formula  space group  case  theory  remark  result
monoclinic YC$_{3}$N$_{5}$  P2$_{1}$/c  -  ML-r²SCAN and r²SCAN+rVV10  -  highest polar LO phonon frequency 2336 cm⁻¹
Al4C2SeS  I-4  N on S's site, in the growth that favours it most  ML-r²SCAN with HSE06 band edges  further charges may be stable  defect formation energy ΔH$_{D}$,q (q = +1, E$_{F}$ = E$_{V}$) 3.5 eV
cubic ZrMnBa$_{2}$O$_{6}$  Fm$\bar{3}$m  -  ML-r²SCAN+U  -  centroid of the phonon DOS 315 cm⁻¹
trigonal PtCoTiMg  P$\bar{3}$m1  -  ML-r2SCAN  -  worst-axis ρ$_{0λ}$ 40 ×10⁻¹⁶ Ω m²
MgVF5  P21/c  -  ML-r²SCAN+U  -  predicted a$_{V}$ (lowest direct gap) 0.4 eV
hexagonal PdCaP  P$\bar{6}$m2  -  ML-r2SCAN  -  spectral width of the indefinite-permittivity range 0.63 eV
NbTe3  Cmcm  -  ML-r²SCAN+rVV10  -  lowest plasmon energy ħω_pl 18 eV
P2O3F4  Pcca  -  ML-r²SCAN+rVV10 and r²SCAN  -  electron polaron stabilization energy 172 meV